# Machine-learning estimates for known or invented materials

AgAlSnSe4 in I-4 | ML-r²SCAN | mean lattice thermal conductivity with one isotope of each element at 300 K by the Boltzmann equation in r2SCAN 2.0 W/(m K)
InSbS<sub>3</sub> in Pnma, temp. 300 K | ML-r2SCAN+rVV10 | isotopically pure lattice thermal conductivity 1.5 W/(m K)
BaCaCo<sub>2</sub>Fe<sub>2</sub>O<sub>7</sub> in P1, temp. 300 K | ML-r2SCAN+U | isotopically pure lattice thermal conductivity 1.9 W/(m K)
ZnPdZr2O6 in Cmmm, at 300 K | ML-r²SCAN | isotopically pure lattice thermal conductivity 5 W/(m K)
Be<sub>4</sub>B<sub>6</sub>O<sub>12</sub>S in P6<sub>3</sub>mc | ML-r²SCAN | mean lattice thermal conductivity with one isotope of each element at 300 K by the Boltzmann equation in r2SCAN 35 W/(m K)
Sc<sub>2</sub>S<sub>3</sub> in P6<sub>3</sub>/m, temperature: 300 | ML-r²SCAN | mean lattice thermal conductivity with one isotope of each element at 300 K by the Boltzmann equation in r2SCAN 4 W/(m K)
PbGeTe2 in Pm | ML-r2SCAN+rVV10 | mean lattice thermal conductivity with one isotope of each element at 300 K by the Boltzmann equation in r2SCAN 1.6 W/(m K)
K<sub>2</sub>Ta<sub>4</sub>O<sub>11</sub> in R-3c, temp. 300 K | ML-r²SCAN | isotopically pure lattice thermal conductivity 2.4 W/(m K)
Cd<sub>3</sub>Ga<sub>2</sub>Ge<sub>3</sub>O<sub>12</sub> garnet, temp. 300 K | ML-r²SCAN | isotopically pure lattice thermal conductivity 4 W/(m K)
PbSm2ZrO7 in No. 25, at 300 K | ML-r²SCAN | isotopically pure lattice thermal conductivity 2.8 W/(m K)
Ba2As2TeO9 in P-1 | ML-r²SCAN | mean lattice thermal conductivity with one isotope of each element at 300 K by the Boltzmann equation in r2SCAN 1.3 W/(m K)
CsTlZrTe<sub>3</sub> in P2<sub>1</sub>/c, temperature: 300 | ML-r2SCAN+rVV10 | mean lattice thermal conductivity with one isotope of each element at 300 K by the Boltzmann equation in r2SCAN 0.4 W/(m K)
K<sub>2</sub>ZrN<sub>2</sub> in C2/m | ML-r²SCAN | mean lattice thermal conductivity with one isotope of each element at 300 K by the Boltzmann equation in r2SCAN 3.0 W/(m K)
Ag<sub>2</sub>BaSnTe<sub>4</sub> in I-4 | ML-r2SCAN+rVV10 | mean lattice thermal conductivity with one isotope of each element at 300 K by the Boltzmann equation in r2SCAN 0.32 W/(m K)
MoPo<sub>2</sub>O<sub>7</sub> in Pmn2<sub>1</sub>, temperature: 300 | ML-r²SCAN | mean lattice thermal conductivity with one isotope of each element at 300 K by the Boltzmann equation in r2SCAN 1.2 W/(m K)
InGaHgS<sub>5</sub> in Pmmm | ML-r²SCAN | mean lattice thermal conductivity with one isotope of each element at 300 K by the Boltzmann equation in r2SCAN 1.2 W/(m K)
Bi4Te2As4O17 in C2/c | ML-r²SCAN | mean lattice thermal conductivity with one isotope of each element at 300 K by the Boltzmann equation in r2SCAN 1.1 W/(m K)
CuGa2AsTe2 in I-4m2 | ML-r²SCAN | mean lattice thermal conductivity with one isotope of each element at 300 K by the Boltzmann equation in r2SCAN 13 W/(m K)
V<sub>2</sub>GaMo<sub>5</sub>S<sub>12</sub> in P-1, temp. 300 K | ML-r²SCAN | isotopically pure lattice thermal conductivity 6 W/(m K)
NaZnFeF<sub>6</sub> in P-31c, temp. 300 K | ML-r2SCAN+U | isotopically pure lattice thermal conductivity 2.4 W/(m K)
BaSe in Fm-3m | ML-r²SCAN | mean lattice thermal conductivity with one isotope of each element at 300 K by the Boltzmann equation in r2SCAN 9 W/(m K)
Al<sub>12</sub>Te<sub>3</sub>As<sub>4</sub>Se<sub>8</sub>S in P2/c, temp. 300 K | ML-r2SCAN+rVV10 | isotopically pure lattice thermal conductivity 6 W/(m K)
Zr<sub>2</sub>FePdBi<sub>2</sub> in I-42d, temp. 300 K | ML-r²SCAN | isotopically pure lattice thermal conductivity 8 W/(m K)
Ag4SiS4 in C2, at 300 K | ML-r2SCAN+rVV10 | isotopically pure lattice thermal conductivity 0.4 W/(m K)